Estimated by a model fitted to DFT

At the estimated HSE06 level, Cu at an interstitial site paired with Ni at an interstitial site (Cu_i–Ni_i) in monoclinic hafnium(IV) oxide (P21/c) shows an E_b (positive = bound) for Cu_i[2+] + Ni_i[+] ⇌ (Cu_i-Ni_i)[3+] of -0.15 eV.
According to ML-HSE06, a substitutional B impurity at the Zr site paired with a substitutional F impurity at the O site (BZr–FO) in monoclinic zirconium(IV) oxide (P21/c) (remark: shallow levels aren't counted) has a charge-state transition level (−/2−) referenced to the VBM of 4.95 eV.
At the ML-estimated HSE06 level, a substitutional Ni impurity at the C site paired with K at an interstitial site (Ni_C–K_i) in 4H-carborundum shows an E_b (positive = bound) for Ni_C[2+] + K_i[+] ⇌ (Ni_C-K_i)[3+] of -0.46 eV.
According to surrogate HSE06, Y on Al's site next to interstitial C in alpha-Al2O3 (R-3c) has an E_b (positive = bound) for n-type limit, E_F = E_c of 0.72 eV.
According to estimated HSE06, a substitutional P impurity at the Ga site paired with F at an interstitial site (P_Ga–F_i) in gallium mononitride (GaN) (remark: shallow levels aren't counted) has a charge-state transition level (+/−) referenced to the VBM of 3.17 eV.